YSc2Zn3In3 (Pmm2) by ML-r2SCAN+rVV10 → shear modulus 51 GPa
monoclinic V2P5Cd15 (Pc) by ML-r2SCAN+U → shear modulus 24.7 GPa
monoclinic Ni2MnO4 (P21/c) by ML-r2SCAN+U → shear modulus 97 GPa
monoclinic Na5WSbSe2S6 (P2) by ML-r²SCAN → shear modulus 7.7 GPa
Mo3O4N (C2/m) by ML-GGA-PBEsol → shear modulus 103 GPa
tetragonal YPd5Sn (P4/mmm) by ML-r2SCAN+rVV10 → shear modulus 53 GPa
Ta2VTe6 (C2/m) by ML-r2SCAN+rVV10 → shear modulus 20.0 GPa
tetragonal CaCo(SCTa)4 (I-4) by ML-r²SCAN → shear modulus 42.3 GPa
cubic CuCo4AlSe8 (F-43m) by ML-r²SCAN → shear modulus 52 GPa
GaVO4 (P3121) by ML-r²SCAN → shear modulus 13.7 GPa
rhombohedral Sr3CdGa4O14 (R-3m) by ML-r2SCAN+U → shear modulus 45.5 GPa
monoclinic Y6P5S (C2/m) by ML-r²SCAN → shear modulus 65 GPa
orthorhombic V7CdTe2Mo2S14 (Amm2) by ML-r²SCAN → shear modulus 35.2 GPa
tetragonal AgCuMgAlS4 (I-4) by ML-r2SCAN+rVV10 → shear modulus 17.7 GPa
rhombohedral Ba6RhNiIn2 (R3) by ML-r²SCAN → shear modulus 7.5 GPa
WFe2RuO6 (R3) by ML-r2SCAN+U → shear modulus 66 GPa
monoclinic CdZn4Te5 (P21) by ML-r2SCAN+rVV10 → shear modulus 22.0 GPa
tetragonal Sm2Mn4Re6Pd3N5 (P-4m2) by ML-r²SCAN → shear modulus 98 GPa
rhombohedral BaCa4Se5 (R-3m) by ML-r2SCAN+rVV10 → shear modulus 32.6 GPa
monoclinic Th3CrTe6Pd2 (C2/m) by ML-r2SCAN+rVV10 → shear modulus 26.2 GPa
triclinic La4As2O4S5 (P1) by ML-r²SCAN → shear modulus 24.2 GPa
monoclinic Ba2CaMnO6 (C2/c) by ML-r2SCAN+U → shear modulus 53 GPa
orthorhombic Li7BiSe2 (Ibam) by ML-r²SCAN → shear modulus 23.8 GPa
monoclinic SrMgCu2Si8O20 (C2) by ML-r2SCAN+U → shear modulus 47.6 GPa
tetragonal Y2VInC (P4/mmm) by ML-r²SCAN → shear modulus 71 GPa
PrAlCoSiS6 (P31m) by ML-r²SCAN → shear modulus 20.2 GPa
Mg4Pd5In (P4/mmm) by ML-r²SCAN → shear modulus 33.7 GPa
Ca3Cu2V3O12 (C2/c) by ML-r2SCAN+U → shear modulus 37.8 GPa
monoclinic Zr8C4O3 (C2/m) by ML-r²SCAN → shear modulus 126 GPa
MnCd3 (P63/mmc) by ML-r²SCAN → shear modulus 25.5 GPa
trigonal Ce2USe3S3 (P3m1) by ML-r²SCAN → shear modulus 17.7 GPa
tetragonal CrIrPt2 (P4mm) by ML-r²SCAN → shear modulus 130 GPa